Estimates for ideal, clean interfaces

R-3c GaF3(0001) on P63/mmc WS2(0001)
functional: ML-r2SCAN+rVV10
ideal work of separation: 0.17 J m⁻²

Co₂FeAl(110) (Fm3̄m)/BP(110) (F4̄3m) stack
functional: ML-r2SCAN+rVV10
remark: this method failed a lab check: work of separation
ideal work of separation: 2.89 J m⁻²

ScGe(111) (Cmcm)/NdPt₂(110) (Fd3̄m) stack
functional: ML-r2SCAN+rVV10
ideal work of separation: 2.82 J m⁻²

TiAl(101) (P4/mmm)/CoSi₂(111) (Fm3̄m) stack
functional: ML-r2SCAN+rVV10
ideal work of separation: 3.41 J m⁻²